At the ML-r2SCAN with HSE06 band edges level, the point defect Ba_Ti in BaTiV2O8 (C2/m, No. 12) (in the growth limit that most favours this defect) (remark: further charges may be stable) shows a defect formation energy ΔH_D,q (q = +1, E_F = E_V) of 3.7 eV.
At the ML-r2SCAN meta-GGA level, MgCrSnO4 (Imma, No. 74) shows an estimated minimum direct band gap of 0.9 eV.